Surrogate-model predictions for materials that may not exist (not simulated directly)

[ML-r²SCAN] Ge2SiO6 (#136): hole mass = 1.27 m_e
[ML-r²SCAN] LaYPdAg (F-43m), (210) surface: work function = 2.95 eV
[ML-r²SCAN] MgZr2N3 (#12), neutral vacancy on the N sublattice (V_N), N-rich regime: formation energy = 4.06 eV
[ML-r²SCAN] Ca4SnO (#63): formation energy = -1.42 eV/atom
[ML-r²SCAN] CsAg2VSe3S (#5), paired V-on-Cs and Cs-on-V antisites, charge: 0: energy to exchange two nearby atoms = 4.06 eV
[ML-r2SCAN, quasi-harmonic to first order] Mn2Co4AlSi (#166): mean linear thermal expansion at 300 K by r2SCAN = 9.2 10⁻⁶/K
[ML-r²SCAN] Mg in Cu at 850 K: free energy of segregation to grain boundaries = -0.44 eV
[ML-r²SCAN] Ti2ReRu (P4/mmm): shear modulus = 106 GPa
[ML-r2SCAN+rVV10 with HSE06 band edges] hcp Er(0001)/hexagonal Si3N4(10-10) (remark: this method failed a lab check; 4f levels left out): electron barrier = 2.98 eV
[ML-optB86b-vdW] PdZn2Se6 (10-12) surface (#162): work function = 5.30 eV
[ML-r²SCAN] Cu7Zn4Ti (#2): formation energy = -0.08 eV/atom
[ML-r2SCAN+rVV10] fcc Pt(100)/cubic RbAu(110) junction (remark: this method failed a lab check): work of separation = 1.98 J/m²
[ML-r2SCAN+U and HSE06] TlZnCd4As2O12 (#1): static dielectric constant = 12.7
[ML-G0W0 with spin-orbit coupling] Ag2Al2TeSe3 (#100): estimated band gap = 2.45 eV
[ML-r²SCAN] Eu3Mg5Si5 (Pnma): estimated band gap = 0.00 eV
[ML-r²SCAN] Lu12SN10O (P21212): bulk modulus = 171 GPa
[ML-r²SCAN] Rb3Sr2SbO6 (#12): hole mass = 4.2 m_e
[an ML model of the study of a defect (r2SCAN+rVV10, against HSE06's band edges)] Ge6S7 (#63), Cd interstitial (Cd_i) (remark: further charges may be stable): defect's formation energy in mid-gap, under the growth that favours it = 1.98 eV
[ML-r2SCAN+rVV10] SrSn6Ir2 (#123): estimated band gap = 0.00 eV
[ML-r²SCAN] Mg2CuAu4Sn (10-11) surface (#166): work function = 4.42 eV
[ML-r²SCAN] OCu2Al8 (#8): shear modulus = 53 GPa
[ML-RPBE] Hf3Ga7 (510) surface (#12): adsorption energy of C by RPBE = 2.06 eV
[ML-r2SCAN+rVV10] PtTe (2L) (remark: this method failed a lab check): work of separation = 0.712 J/m²
[ML-r²SCAN] InP(110) contacted by YRh: interface energy = -0.65 J/m²